Machine-learning estimates, not calculations

The Cu_i-Li_i complex in monoclinic HfO2 (P21/c) was studied in ML-estimated HSE06, where its charge-neutral pair binding energy equals 1.39 eV.
Within ML-HSE06, substitutional Zn on the Al site as a nearest neighbour of one Ba atom in place of a host Al atom in θ-Al2O3 is found to have a stabilization energy of the pair in Ba_Al(-1) + Zn_Al(-1) → Ba_Al–Zn_Al(-2) of -0.37 eV.